These calculated values have been blurred a little, so none is exact

crystal & space group & case & method & remark & result \\
\hline
4H-SiC & - & complex of one As atom in place of a host Si atom and a vacancy on the Si sublattice at nearest-neighbour separation & approximate HSE06 & As_Si–v_Si(+1) can rearrange into a lower defect; As_Si–v_Si(0) can rearrange into a lower defect; As_Si–v_Si can rearrange into a lower defect & +1/0 level below the conduction band minimum 2.35 eV \\
o-HfO2 & Pca21 & Y on Hf's site next to interstitial H & approximate HSE06 & - & ε(0/-2) measured down from the conduction band edge 1.94 eV \\